Estimated by a model fitted to DFT

β-Ga2O3, Mo on Ga's site next to Na on Ga's site / estimated HSE06 / binding energy of the pair in charge state 0: 1.76 eV
Mo in Im-3m, O(Mo) diffusing via V(Mo), bcc / surrogate r2SCAN / migration energy: 1.27 eV
hafnon, HfSiO4, Sn on the Si site next to a missing O atom / ML-estimated HSE06 / fixed-charge binding energy for Sn_Si(0) + v_O(+2) → Sn_Si–v_O(+2): 0.97 eV
4H-SiC, Ga in place of one C atom paired with Sn replacing a Si atom / ML-estimated HSE06 (remark: shallow levels aren't counted) / transition level above valence band (0/-1): 1.43 eV
quartz (SiO2) in P3221, F_O-Sc_Si complex / ML-HSE06 (remark: shallow levels aren't counted) / 0/-2 level relative to the VBM: 6.56 eV
HfZrO4 in Pc, 1NN complex of an empty Hf lattice site with Sc occupying one Hf site, an ordered alloy / estimated HSE06 (remark: shallow levels aren't counted) / thermodynamic charge transition level (-1/-2) from the valence band: 1.83 eV
hexagonal La2O3, vacancy left by a missing La atom adjacent to C at a site normally held by O / ML-HSE06 (remark: shallow levels aren't counted) / position of the -1/-3 level above the VBM: 3.82 eV
InGaZnO4 in P2/m, P substituting for In beside a B_Ga substitution, an ordered alloy / ML-estimated HSE06 / binding energy (positive if they attract) (between neutral defects): 0.28 eV
beta-Si3N4 in P63/m, C_N-Li_Si complex / ML-HSE06 (remark: shallow levels aren't counted) / thermodynamic +2/+1 level above the valence band: 0.74 eV
rock-salt MgO, Fe-on-Mg substitution and the Cl interstitial side by side / estimated HSE06 (remark: shallow levels aren't counted) / transition level above valence band (-1/-2): 6.47 eV
monoclinic HfO2, F substituting for O paired with an extra, interstitial Cu atom / ML-predicted HSE06 (remark: shallow levels aren't counted) / transition level below conduction band (+3/+2): 3.62 eV
elemental silicon, complex formed by Fe in an interstitial position and vanadium in an interstitial position / surrogate HSE06 / association energy (Fe_i× + vanadium_i× -> (Fe_i-vanadium_i)×, energy cost of separating the pair): 0.74 eV
fluorite CaF2, -3 state of vacancy-assisted K on Ca sites (with V_Ca) / ML-estimated r2SCAN / rate-limiting migration barrier: 2.32 eV
anatase TiO2 in I41/amd, complex of fluorine substituting for oxygen and substitutional tungsten on the titanium sublattice / ML-HSE06 / binding energy for E_F pinned at the conduction band's bottom: -0.05 eV
bulk 2H-MoS2, Mg on Mo's site next to N on S's site / ML-estimated HSE06 / binding energy, neutral complex from neutral partners: 0.7 eV
orthorhombic Si2N2O, S at a site normally held by O paired with Mg at a site normally held by Si at nearest-neighbour distance / ML-predicted HSE06 / pair binding energy at total charge -2: 0.38 eV